Rough figures, taken from calculations and perturbed at random

GaN, As$_{\mathrm{i}}$ diffusion, singly negative by approximate r2SCAN meta-GGA (remark: In r2SCAN a form with the displaced host atom further from the guest, or the host further rearranged, lies up to 0.3 eV below the lowest compact form) -> migration energy barrier E$_m$ parallel to the (0 0 1) plane 1.33 eV
AsGa, complex formed by As-site O and Ga-site Mg by approximate HSE06 hybrid DFT -> (0/1−) level relative to the valence band maximum 0.77 eV
ordered zinc-blende In$_{0.5}$Ga$_{0.5}$As (#115), Zr$_{\mathrm{i}}$ diffusion, doubly positive by approximate r2SCAN meta-GGA -> migration energy barrier E$_m$ parallel to the (0 0 1) plane 0.65 eV
α-Al2O3 (R-3c), Ge on Al's site next to interstitial O by approximate HSE06 hybrid DFT -> pairing energy for Ge$_{\mathrm{Al}}^{1-}$ + O$_{\mathrm{i}}^{2-}$ → (Ge$_{\mathrm{Al}}$-O$_{\mathrm{i}}$)$^{3-}$ (> 0 is attractive) -0.15 eV